formula, symmetry, case, method, remark, result
In0.1875Al0.1875Ga0.625As–Al0.875Ga0.125As0.875Sb0.125 heterointerface on MgS0.3125Se0.6875(001), -, -, ML-HSE06 + spin-orbit coupling, this method failed a lab check, hole barrier from the first layer into the second 0.20 eV
amorphous Hf0.6Zn0.4O1.6 on monolayer MoSe2, -, -, ML-r2SCAN with hybrid band edges, a learned potential made the glass; this method failed a lab check, electron barrier 1.64 eV
Nd8Y4Ge3Te9, I-4m2, "Nd and Ge on each other's sites, charge: 0", ML-r2SCAN, -, energy to exchange two nearby atoms 4.49 eV
Ni15O28, No. 2, -, ML-r2SCAN+U, -, formation energy -0.72 eV/atom
Fm-3m Au(100) on Fm-3m TbN(100), -, -, ML-r2SCAN+rVV10 with HSE06 band edges, this method failed a lab check; 4f levels left out, electron barrier 0.03 eV
TiN/BP(110), -, -, ML-r2SCAN with HSE06 band edges, this method failed a lab check, electron barrier 1.28 eV
Ca3AlTe2Pd3, No. 44, "neutral missing Pd atom, palladium chemical potential at its upper limit", ML-r2SCAN, -, formation energy 1.02 eV
CrNa2RbO4, No. 121, -, ML-r2SCAN+U, -, formation energy -1.96 eV/atom
Y4Pt2Sn, P63/mmc, -, ML-r2SCAN, -, plasma frequency 2.28 eV
CuLiCO3, No. 14, "native Li interstitial, in the growth regime where the defect forms most readily", ML-r2SCAN with HSE06 band edges, further charges may be stable, formation energy with Fermi level in mid gap 2.64 eV
CaZnNaSiO4F, No. 46, (010) slab, ML-r2SCAN, -, ionization potential 5.77 eV
a-Ti11.5Si10.7Al7.8Zn7O63, -, -, ML-r2SCAN, a learned potential made the glass, static dielectric constant 10.9
Zr3Se2, No. 166, "neutral missing Se atom, selenium chemical potential at its upper limit", ML-r2SCAN, -, formation energy 4.24 eV
α-Zn2SiO4(11-20)/cubic CsF(100) heterojunction, -, -, ML-r2SCAN+rVV10 with HSE06 band edges, -, valence offset (film less substrate) 0.35 eV
Cd4SeS3, I-42m, "(103) surface, from the bulk band edges", ML-r2SCAN, -, ionization potential 6.22 eV
a-Bi17Al15.5Ta5.3O62.1, -, -, ML-r2SCAN with HSE06's shift, a learned potential made the glass; this method failed a lab check, estimated Tauc gap 3.79 eV